Compound & Theory & Interface energy [J/m²] \\
\hline
Pt3Te4 on Si(110), with segregated As & ML-r²SCAN & 0.08 \\